Machine-learning estimates, not calculations

At the surrogate HSE06 level, a vacancy of Si next to interstitial Cr in diamond cubic Si [Fd-3m] shows a binding energy (positive if they attract) (between neutral defects) of 2.87 eV.

At the estimated HSE06 level, interstitial K next to interstitial N in InGaZnO4 [P2/m] (an ordered alloy) shows a binding energy (positive if they attract) (Fermi level at mid-gap) of 0.09 eV.

According to ML-HSE06, a Fe-for-In substitution next to a Re-for-In substitution (Fe_In–Re_In) in bixbyite In₂O₃ [#206] has a binding energy (positive if they attract) (Fermi level at the host's own trapped hole's level) of -1.03 eV.

At the ML-HSE06 level, a Te-for-O substitution next to an O self-interstitial (Te_O–Oᵢ) in beta-Ga₂O₃ [#12] shows a binding energy (positive if they attract) (Te_O(+4) + O_i(+1) → Te_O–O_i(+5)) of 0.72 eV.

According to surrogate HSE06, Be on Si's site next to interstitial N in 4H-SiC [P63mc] has a binding energy (positive if they attract) (Be_Si(-1) + N_i(0) → Be_Si–N_i(-1)) of 2.4 eV.

At the ML-HSE06 level, a Zn-for-Ti substitution next to a missing Ti atom (Zn_Ti–v_Ti) in rutile TiO₂ shows a binding energy (positive if they attract) (Zn_Ti(-2) + v_Ti(0) → Zn_Ti–v_Ti(-2)) of 0.25 eV.

According to ML-estimated HSE06, Be on W's site next to Na on W's site in 2H-WS2 [P63/mmc] has a binding energy (positive if they attract) (Be_W(-2) + Na_W(-1) → Be_W–Na_W(-3)) of 0.6 eV.

At the estimated HSE06 level, an Al-for-Si substitution next to a Ca-for-Si substitution (Al_Si–Ca_Si) in N2 O1 Si2 [#36] shows a binding energy (positive if they attract) (Al_Si(0) + Ca_Si(0) → Al_Si–Ca_Si(0)) of 1.15 eV.

According to ML-HSE06, a Ba-for-Al substitution next to a F-for-O substitution (Ba_Al–F_O) in θ-Al₂O₃ [#12] has a binding energy (positive if they attract) (between neutral defects) of 6.25 eV.

At the ML-estimated HSE06 level, a missing S atom next to a C interstitial defect (v_S–Cᵢ) in zinc blende ZnS [#216] shows a binding energy (positive if they attract) (v_S(0) + C_i(-2) → v_S–C_i(-2)) of 2 eV.

At the surrogate HSE06 level, a W-for-Hf substitution next to a C interstitial defect (W_Hf–Cᵢ) in monoclinic HfO₂ [#14] shows a binding energy (positive if they attract) (between neutral defects) of 1.47 eV.

At the surrogate HSE06 level, an As-for-Hf substitution next to a Ca-for-Zr substitution (As_Hf–Ca_Zr) in Hf1 O4 Zr1 [#7] (ordered alloy structure) shows a binding energy (positive if they attract) (Fermi level at mid-gap) of 0.73 eV.